Machine-learning estimates, not calculations

bcc W(111) covered by Ag3Sn(001) / ML-estimated r2SCAN+rVV10 / work of separation: 3.1 J m⁻²
As2Te3(001) covered by Pb(111) / ML-estimated r2SCAN+rVV10 (remark: this method failed a lab check: work of separation) / work of separation: 0.5 J m⁻²
MnO2(100) covered by SrS2(001) / ML-estimated r2SCAN+rVV10 / work of separation: 1.3 J m⁻²
Pm-3m FeCo(110) on Immm V3B4(110) / ML-estimated r2SCAN+rVV10 / work of separation: 4.5 J m⁻²
Nb(110) covered by TaSe3(10-1) / ML-estimated r2SCAN+rVV10 / work of separation: 2.5 J m⁻²
Ni(111) on TiB(210) (FeB structure) / ML-estimated r2SCAN+rVV10 (remark: this method has passed no lab check, and failed one on pairs that react) / work of separation: 4.8 J m⁻²
I4/mmm Y2BiO2(101) on Pnnm InS(100) / ML-estimated r2SCAN+rVV10 (remark: this method failed a lab check: work of separation) / work of separation: 0.8 J m⁻²
LuPd(100) covered by HfTe2(0001) / ML-estimated r2SCAN+rVV10 / work of separation: 1.7 J m⁻²